1. HgCd2Te2Se (Cmc21, #36), Cl-on-Te substitution (Cl_Te): ML-HSE06 (remark: further charges may be stable) (+1/0) charge transition level above the VBM 0.99 eV
2. MgIn2SnAs4 (I-42m, #121), Si-on-Sn substitution (Si_Sn): ML-r2SCAN+rVV10 with HSE06 band edges (remark: further charges may be stable) (+1/0) charge transition level above the VBM 0.01 eV